These calculated values have been blurred a little, so none is exact

approximate HSE06 predicts that a complex of tin at a gallium site and an oxygen atom at an interstitial site in beta-Ga2O3 (C2/m) (remark: Sn_Ga–O_i(+1) is lower with its parts further apart) has a +1/-1 level relative to the VBM of 2.94 eV.
approximate HSE06 gives N replacing an O atom beside Cl replacing an O atom in alpha-Al2O3 a transition level above valence band (+2/+1) of 0.64 eV.
approximate HSE06 gives Sc substituting for Ga paired with the As_N substitutional defect at nearest-neighbour distance in wurtzite GaN (P63mc) a thermodynamic +2/+1 level above the valence band of 0.49 eV.
approximate HSE06 gives a nearest-neighbor pair of S in place of one O atom and In in place of one Hf atom in m-HfO2 (remark: a level of In_Hf–S_O may be missing) a location of ε(+1/-1) above the valence band edge of 1.7 eV.
approximate HSE06 predicts that the first-neighbour pair formed by the C-on-N substitution and Be substituting for B in c-BN has a 0/-1 charge-state transition energy above the VBM of 1.27 eV.
approximate HSE06 predicts that the Mg_Zr substitutional defect immediately neighbouring the H_i defect in monoclinic ZrO2 (P21/c) (remark: the host may rearrange around Mg_Zr–H_i(+1)) has an energy of the +1/-1 transition above the valence band top of 0.89 eV.
approximate HSE06 gives an extra H atom between lattice sites paired with Al at a site normally held by Si at nearest-neighbour distance in zircon, ZrSiO4 a thermodynamic charge transition level (+1/0) from the valence band of 0.06 eV.
approximate HSE06 gives P on the Si site paired with P replacing a Si atom in orthorhombic Si2N2O a position of the +2/0 level above the VBM of 3.28 eV.